Properties predicted by machine learning for materials that may not exist (not simulated directly)

Ca2 Ir3 Nb1 (space group P-3, #147) by ML-r2SCAN meta-GGA -> elastic constant (C12) 98 GPa
Ca6Sn2NF (space group Fm-3m) by ML-r2SCAN+rVV10 -> elastic constant (C12) 23 GPa
Cd1 In2 Sb4 Sn1 (space group P2221, #17) by ML-r2SCAN+rVV10 -> elastic constant (C12) 36 GPa
Mn1 S6 Si3 (space group C2/m, #12) by ML-r2SCAN meta-GGA -> elastic constant (C12) 25 GPa
ordered GaAgP2Se0.75S5.25 (space group P21/m, #11) by ML-r2SCAN meta-GGA -> elastic constant (C12) 18 GPa
C8 Ca3 Nb3 Ti1 (space group P6mm, #183) by ML-r2SCAN meta-GGA -> elastic constant (C12) 86 GPa
Cs2KFe(MnN)6 (space group P21/c) by ML-r2SCAN meta-GGA -> elastic constant (C12) 28 GPa
Mg1 Se5 Sn4 (space group R-3m, #166) by ML-r2SCAN+rVV10 -> elastic constant (C12) 32 GPa